However they are worded, all statements below give machine-learned estimates of the named method's results, not calculations or measurements. Some random noise has been added.

Evaluating the relaxed interfacial work of separation for the CuPd (110)/In₂O₃ (110) (bixbyite structure) junction incorporating C impurities at 2.8e14 cm⁻² (remark: not checked against measurements) with ML-estimated r²SCAN gives 1.4 J m-2.
ML-estimated r²SCAN predicts the work of separation for Sn (100) deposited over C at an areal density of 7.5 nm^-2 on CoSi₂ (110) (fluorite type) (remark: not checked against measurements) to be about 1.0 J m-2.
ML-estimated r²SCAN | a film of Cd (0001) on B-terminated AlB₂ (0001) (aluminium diboride type) with 11.0 atoms of N per square nanometre at the interface (remark: not checked against measurements) | relaxed separation work | 0.41 J m-2
The table lists the ML-estimated r²SCAN relaxed work of separation (cost per unit area of detaching the film, with the impurity on the more favourable face) for an overlayer of Ta (110) on MoN (101̄0) (δ-MoN type) with 12.4 B atoms per square nanometre at the buried interface (remark: not checked against measurements) as about 2.42 J m-2.
In this work, the impurity-modified work of separation for WSi₂ (001) (molybdenum disilicide type) coated with Ag (001), with an amount of Cl equivalent to 0.55 ML at the boundary (remark: not checked against measurements) at the ML-estimated r²SCAN level is 0.2 J m-2.
Entry for Cu (111) on MoB₂ (101̄4) (rhombohedral MoB₂ type) with 0.42 ML of N trapped beneath the film (remark: this method has passed no lab check, and failed one on pairs that react): ML-estimated r2SCAN+rVV10 relaxed adhesion energy (work per area to split the interface, minimized over which surface keeps the impurity) = 2.0 J m-2.
What does ML-estimated r2SCAN+rVV10 give for the work of separation (relaxed, with the impurity staying on whichever surface gives the lower energy) of a film of Cr (110) on TaC (110) (rock salt type) with N at a dose of 1.4e15 cm^-2 at the interface (remark: this method has passed no lab check, and failed one on pairs that react)? about 3.04 J m-2.
Property: relaxed film-substrate work of separation; system: Cu (001) on MgF₂ (110) (rutile type) with 0.46 ML of O where the two meet (remark: this method failed a lab check: a work of adhesion's change between two substrates); ML-estimated r2SCAN+rVV10 value: 1.01 J m-2.
Using ML-estimated r²SCAN, we find that the impurity-modified work of separation for Ta-terminated TaN (0001) (ε-TaN structure) covered first with 3.2e14 atoms/cm² of C and then with Ni (001) (remark: not checked against measurements) is 5.37 J m-2.
For the Ba (110)/TiN (110) (rock salt type) boundary decorated with an amount of C equivalent to 1/2 ML (remark: not checked against measurements), we find the ML-estimated r²SCAN relaxed work of separation (impurity left on the energetically preferred surface) to be 2.1 J m-2.
At the ML-estimated r2SCAN+rVV10 level, the relaxed film-substrate work of separation for an interface holding 7.5 H atoms per square nanometre between Ba (110) and MoC (101̄0) (tungsten carbide type) (remark: this method has passed no lab check, and failed one on pairs that react) is 1.6 J m-2.
The predicted relaxed film-substrate work of separation for the Cu (001)/V₂C (111) (ζ-Fe2N type) boundary decorated with 13.5 atoms/nm² of Zr (remark: this method has passed no lab check, and failed one on pairs that react), using ML-estimated r2SCAN+rVV10, is 3.76 J m-2.
The relaxed film-substrate work of separation for the Ag (111)/TiSi-terminated Ti₅Si₃ (101̄1) (Mn5Si3 type) junction incorporating 12.3 F atoms per square nanometre (remark: this method has passed no lab check, and failed one on pairs that react), according to ML-estimated r2SCAN+rVV10, is 0.6 J m-2.
